Lu6UO12 (R-3); ML-HSE06, on the structure from r²SCAN+rVV10; HSE06 electronic dielectric constant: 4.01
MnZn$_{8}$Au$_{7}$F$_{46}$ (R-3, no. 148); ML-r²SCAN+U (remark: without LO-TO splitting); top zone-centre optical mode: 643 cm^-1
Mg$_{3}$ZnGa$_{4}$S$_{10}$ (P2$_{1}$, no. 4), temperature: 300; ML-DFT (r2SCAN); r2SCAN-BTE orientationally averaged lattice thermal conductivity at room temperature in the isotopically pure limit: 7.5 W/m-K
BiNbO5 (P21), at 300 K; ML-DFT (r2SCAN); κ$_{lat}$ without phonon-isotope scattering: 4.3 W/m-K